Formula	Space group	Method	Phonon free energy at 1000 K [meV per atom]
SrCaSi	P4/nmm, #129	ML-r²SCAN	-424
Ag3SbI4	I-42m	ML-r²SCAN	-631
SrGe₂P₂	P4₂mc, #105	ML-r²SCAN	-380
Sc₆Ga₉Si₆N₂₃	P1, #1	ML-r²SCAN	-141
NaLiTa₂O₆	Cmc2₁, #36	ML-r²SCAN	-222
MgTa2N4	R3m	ML-r²SCAN	-193
Zr₃GeC₂	P6₃/mmc, #194	ML-r²SCAN	-263
Sr₃MgAs₆O₁₈I₂	P3, #143	ML-r²SCAN	-237
Co₂NbSi₂	P-3m1, #164	ML-r²SCAN	-275
BaGa₂Se₄	R3, #146	ML-r2SCAN+rVV10	-461
SnAs₂O₇	P2₁, #4	ML-r²SCAN	-201
Ga7Co7S4O18	Pna21	ML-r²SCAN	-212
MgS2O6F2	P-3	ML-r2SCAN+U+rVV10	-167
FrHS₂O₇	P-1, #2	ML-r²SCAN	-188
MgSb2O4	R-3m	ML-r2SCAN+rVV10	-247
NiPtN₂	Pmna, #53	ML-r²SCAN	-204